Estimates, from a fitted model

Columns: ML-estimated Young's modulus [gigapascals]; ML-estimated melting point [K]; ML-estimated modulus of rigidity [GPa]
Zr0.2Ti0.8C0.964, 432 3258 180
Tb2Zr2O7, 231 2527 91
Mn3Co, 214 1501 85
Mn0.57Ru0.43, 243 1673 95
Ti0.63Ta0.37B2, 602 3409 265
Ti3AlCP, 275 2274 114
Zr2NC, 424 3483 176
CuNiSb8, 78 722 28.7
Al5Ir4, 268 2035 103
Li2MgGe, 81 1178 35.5
Pd0.8Au0.2, 133 1618 47.0
Ca(AlC)2, 240 2041 104
Ir0.8Rh0.2, 504 2439 208
Ni4Y3Si4, 177 1777 68
Ti0.19V0.81C (Fm-3m, cubic), 471 2937 205
Mn0.34Pt3.66, 201 1821 76